None of the values below was calculated or measured; each is a machine-learned estimate of what the named method would yield. Some random noise has been added.

We report the estimated DFT-r2SCAN film-substrate work of separation (including relaxation, with the impurity remaining on the surface where it is more stable) for Bi (0001) bonded to ZrO2 (001) (baddeleyite structure) with H at a coverage of 1.67 ML in between (remark: not checked against measurements) as 0.1 J/m².
We report the estimated DFT-r2SCAN work of separation after relaxation for the Ti (0001)/AlF3 (10-10) (rhombohedral trifluoride structure) junction incorporating a sheet density of 4.2e14 F atoms per cm² (remark: not checked against measurements) as about 1.11 J/m².
Using estimated DFT-r2SCAN, we find that the work of adhesion (energy per area to part the interface into relaxed surfaces, leaving the impurity where the energy is lower) for Pb (111)/Nb-terminated NbB2 (0001) (aluminium diboride structure) with 4.0e14 atoms/cm² of S between film and substrate (remark: not checked against measurements) is 0.8 J/m².
The estimated r2SCAN+rVV10 value of the relaxed work of separation for a film of Cr (110) on NbN (001) (rock salt structure) with an amount of S equivalent to 0.60 ML at the interface (remark: this method has passed no lab check, and failed one on pairs that react) is 1.0 J/m².
The value we adopt for the estimated r2SCAN+rVV10 relaxed separation work (lower of the values for leaving the impurity on the film or on the substrate) of TiO2 (110) (rutile structure) covered first with Al impurities at 1.0e15 cm⁻² and then with Cu (111) (remark: this method failed a lab check: a work of adhesion's change between two substrates) is 2.08 J/m².
